Estimates, from a fitted model

Columns: ML-estimated bulk modulus B [GPa]; ML-estimated highest Γ-point phonon frequency [cm-1]; ML-estimated temperature of fusion [K]
Y4C3 (space group I-43d) 89 513 1964
Dy4Te3Se4 51 199 1671
Er2Sn4N6Ge 88 692 1387
Fe(BrO3)3 33.0 890 577
CaGaO2 100 648 1723
BaPbCl6 (space group R-3m, No. 166) 23.7 285 688
GaNi5P 179 388 1422
Lu0.02Nd0.98ScO3 (space group Pnma, No. 62) 175 666 2469
Ir0.41Ru0.59 325 236 2462
EuO6 28.6 1251 615
Ir3P 305 389 1870
Sr2As4S7 28.6 390 932
Ni0.9V0.1I0.87O0.11 (space group Fm-3m, No. 225) 32.2 447 908
Pd2S3O8 19.0 1056 627
MoC 351 591 2913
Gd2Al2P 79 350 1809
Sc0.5Zr0.3F3.7 36.2 703 774
AuB3F12 12.7 1201 360
TaSb 138 212 2035
NaEuMgWO6 130 843 1738
Ca1.01Sn0.606Zr0.404Fe0.01Si0.98O5 130 1008 1870
CaO2 109 897 1671
POF3 11.1 1269 300
Ba2Mg2P2O 55 419 1640
Pt0.9Pd0.1 280 197 1933
NiCo2 191 273 1656
La2Nd3Fe3W2O18 154 807 1838
Al6Mn6NiO22 196 778 1681
Sn5Te4Se 40.7 69.9 1011
NaCdPCl2O5 33.3 1118 784
AlTa 176 411 2226
YNbFe2B2 166 601 1788